{"compound": "film of P63/mmc Ru(10-10) on Fddd BaAu2P4(001)", "method": "ML-r²SCAN+rVV10 with HSE06 band edges", "remark": "this method failed a lab check", "Schottky barrier to the conduction band [eV]": 0.37}
{"compound": "P-3m1 MgAl2C2(0001) deposited on F-43m ZnTe(110)", "method": "ML-r²SCAN+rVV10", "remark": "this method failed a lab check", "work of separation [J/m²]": 0.44}
{"compound": "cubic ScMn7Co16Si8", "space_group": "Fm-3m", "method": "ML-r²SCAN", "plasma energy ħω_p [eV]": 3.31}
{"compound": "BeGeN2", "space_group": "I-42d", "method": "ML-HSEsol", "high-frequency dielectric constant ε∞": 4.83}
{"compound": "monoclinic Nb2W2O11", "space_group": "C2/m", "method": "ML-HSE", "predicted VBM–CBM gap [eV]": 3.07}
{"compound": "VFAl2", "space_group": "P4/mmm", "system": "(111) surface", "method": "ML-r²SCAN", "electron work function [eV]": 4.10}
{"compound": "hexagonal zirconium oxysulfide", "space_group": "P-62m", "method": "ML-r²SCAN", "total (electronic + ionic) dielectric constant": 20.8}
{"compound": "tetragonal magnesium selenide", "space_group": "P42/mnm", "method": "ML-r²SCAN and r²SCAN+rVV10", "total (electronic + ionic) dielectric constant": 6.35}
{"compound": "orthorhombic CdHf(BO3)2 (110) surface", "space_group": "Pca21", "system": "from the bulk band edges", "method": "ML-HSE", "E_vac − E_VBM [eV]": 8.14}
{"compound": "Cd(0001) on top of wurtzite-type GaN(11−20)", "method": "ML-r²SCAN+rVV10 with HSE06 band edges", "Schottky barrier to the conduction band [eV]": 1.11}
{"compound": "P42/nmc ZrO2(001)/F-43m ZnS(100) heterointerface", "method": "ML-r²SCAN+rVV10 with HSE06 band edges", "Ev(ZrO2) - Ev(ZnS) [eV]": -2.84}
{"compound": "PbZr0.75Sn0.25O3/LaSc0.5In0.5O3 heterojunction, strained to K0.5Na0.5Ta0.5Nb0.5O3 (001)", "method": "an ML model of a dielectric-dependent hybrid with spin–orbit coupling", "remark": "this method failed a lab check", "Ec(LaSc0.5In0.5O3) - Ec(PbZr0.75Sn0.25O3) [eV]": 2.76}